These calculated values have been blurred a little, so none is exact.

The approximate HSE06 hybrid DFT value of the metastable (1-/2-) double acceptor level below the conduction band for a gallium–carbon defect pair (Ga_Al–C_Al) in alpha-Al2O3 (R-3c) (remark: C_Al–Ga_Al(-1) has rearranged away from the named sites) is about 1.63 eV.
For a calcium–calcium defect pair (Ca_Ga–Ca_Ga) in GaN (remark: the host may rearrange around Ca_Ga–Ca_Ga(+1)), approximate HSE06 hybrid DFT gives the metastable (1+/0) donor level below the conduction band as 2.8 eV.
[approximate HSE06 hybrid DFT] The metastable (5+/4+) transition level below the conduction band for Lu on Hf's site next to S on O's site in monoclinic HfO2 (P21/c) (remark: the host may rearrange around Lu_Hf–S_O(+5); Lu_Hf–S_O(+5) may not be converged; a level of Lu_Hf–S_O may be missing) is 3.63 eV.
Next is an oxygen–germanium defect pair (O_i–Ge_La) in hexagonal La2O3 (remark: the host may rearrange around Ge_La–O_i(-3)), where approximate HSE06 hybrid DFT puts the metastable (2-/3-) triple acceptor level below the conduction band at 2.4 eV.
For reference, the approximate HSE06 hybrid DFT metastable (0/1-) acceptor level below the conduction band for a magnesium–boron defect pair (Mg_Si–B_Si) in β-Si3N4 is about 4.65 eV.
We report the approximate HSE06 hybrid DFT metastable (1-/2-) double acceptor level below the conduction band for an oxygen–oxygen defect pair (O_i–O_i) in InGaZnO4 (P2/m, alloy with ordered site occupancy) as 0.7 eV.
If you need the metastable (2+/1+) double donor level below the conduction band for a vacancy–vacancy defect pair (v_Te–v_Te) in ZnTe (remark: v_Te–v_Te can rearrange into a lower defect), approximate HSE06 hybrid DFT gives about 1.38 eV.
Density functional theory with approximate HSE06 hybrid DFT puts the metastable (2+/1+) double donor level below the conduction band for Mg on Ga's site next to a vacancy of N in wurtzite GaN (P63mc) at about 2.4 eV.
Here the metastable (1+/0) donor level below the conduction band for substitutional sulfur on the oxygen site in baddeleyite-type HfO2 is given by approximate HSE06 hybrid DFT as 3.8 eV.
